Within ML-r2SCAN+rVV10, a neutral Si vacancy defect in Si₂S₃ (space group Pnma) (Si-rich) is found to have a change of net moment of 0.00 μB.